# Approximate values from a learned model

compound	functional	interface energy [J/m²]
CoPt/AlN(0001) interface	ML-r2SCAN	2.16